Output of a DFT surrogate for possibly hypothetical materials.

Compound  Symmetry  System  Theory  Remark  Result
CrReAg7GeO11  I4_1/amd  at a temperature of 300 K  ML-DFT (r2SCAN)  -  lattice thermal conductivity κ_pure of isotopically pure material 1.23 W/m-K
ScSbO4  Pbcn  -  ML-hybrid DFT (HSE06)  -  predicted energy band gap 4.66 eV
Sr2CaY3B3O12  P1  -  ML-r2SCAN, quasi-harmonic to first order  -  average linear CTE at room temperature (r2SCAN) 8.9 ppm/K
AlPaTcO6  P312  -  ML-DFT (r2SCAN)  -  hole effective mass 4.5 m_e
Ba2Ti4O9F2  C2/m  N on O's site  ML-DD-RSH-CAM  further charges may be stable  E(0/-1) - E_VBM 2.80 eV
Ca2Sb2O5  Pnma  -  ML-DFT (r2SCAN)  -  CBM effective mass 0.78 m_e
a-Sn46Ge23Se18Sb13  -  -  ML-DFT (r2SCAN)  a learned potential made the glass  ε(0) 31.7
PtInIr  C2/m  -  ML-DFT (r2SCAN)  -  formation energy per atom -0.27 eV per atom
Ga7InAs8  F-43m  -  ML-DFT (r2SCAN)  -  αV/3 at room temperature 6.6 ppm/K
antifluorite dimagnesium silicide  -  Al-for-Mg substitution, at the chemical potential limit most favorable to the defect  ML-r2SCAN with HSE06 band edges  further charges may be stable  defect formation energy at mid-gap 0.13 eV
Co  Im-3m  dilute Sn solute  ML-DFT (r2SCAN)  -  enthalpy of dissolution of the solute from its elemental form 0.68 eV
ZnS0.375Se0.1875Te0.4375/InAlAs (6.25% In) on Ge(110)  -  -  ML-HSE06 + spin-orbit coupling  this method failed a lab check  valence band lineup (ZnS0.375Se0.1875Te0.4375 measured from In0.0625Al0.9375As) -0.07 eV
CuZn(110)/zinc fluoride (110) stack  -  -  ML-r2SCAN+rVV10 with HSE06 band edges  -  Schottky barrier to the conduction band 1.33 eV
aluminum(001)/calcium titanate (001) stack  -  -  ML-r2SCAN+rVV10 with HSE06 band edges  -  Schottky barrier to the conduction band 0.00 eV
ScPt3Si2(132) surface  Cmmm  -  ML-RPBE  -  H adsorption energy (RPBE) -0.27 eV
a-Ti0.69Si0.31O1.45N0.36  -  -  an ML model of a learned potential  -  ρ_mass 3.73 g/cm3
a-CaO–Al2O3–SiO2 (56.4 mol% CaO, 22.7 mol% Al2O3, 20.9 mol% SiO2)  -  -  ML-r2SCAN with HSE06's shift  a learned potential made the glass; this method failed a lab check  predicted Eg (Tauc) 5.63 eV
Sc2Ni4GaGe3  P-4m2  -  ML-DFT (r2SCAN)  -  modulus of rigidity 45.7 GPa
In2OTe2  C2/m  -  ML-r2SCAN+rVV10  -  predicted energy band gap 0.77 eV
BiAgTe2  Pnma  neutral Te-site vacancy, under tellurium-rich conditions  ML-r2SCAN+D4  -  formation enthalpy 1.47 eV
In2BiOs2O6F6  C2/c  -  ML-DFT (r2SCAN)  without LO-TO splitting  highest optical phonon frequency at Γ 842 1/cm
Ba3Pt3Zn2  Cmcm  -  ML-DFT (r2SCAN)  -  plasma frequency 2.44 eV
MgCrAs2O7  P2_1/c  -  ML-DFT (r2SCAN)  -  formation energy per atom -1.81 eV per atom
IrSn2/Ga2AsP(110) Schottky contact  -  -  ML-r2SCAN with HSE06 band edges  this method failed a lab check  Schottky barrier to the conduction band 1.19 eV